Surrogate-model predictions

Formula & Space group & System & Method & Pair binding energy for (W$_{In}$–vanadium$_{i}$)$^{+}$ formed from W$_{In}^{+}$ + vanadium$_{i}^{0}$ (> 0 is attractive) [eV] \\
\hline
InGaZnO$_4$ & P2/m, monoclinic & complex of an interstitial vanadium atom and W incorporated on the In sublattice, chemically ordered alloy & ML-predicted HSE06 & 0.81 \\